# Predictions of a model fitted to DFT for real and hypothetical materials (not calculations)

Crystal; Space group; System; Theory; Frequency below which heat is carried (90%) [cm-1]
ScO2; R-3m; at 300 K; ML-r2SCAN+U+rVV10; 311
C6H7N3O2; Cc; T/K = 300; ML-DFT (r2SCAN); 150
YAsS2; Pnma; T/K = 300; ML-DFT (r2SCAN); 147
Ca2Sn; Pnma; at 300 K; ML-DFT (r2SCAN); 113
Rb4ZnTe5; Ibam; T/K = 300; ML-r2SCAN+rVV10; 57.3
ZnC2H6; P21/c; T/K = 300; ML-DFT (r2SCAN); 125
SrBe2Si2O7; Pmn21; T/K = 300; ML-DFT (r2SCAN); 500
BiB7O12; P1; T/K = 300; ML-DFT (r2SCAN); 483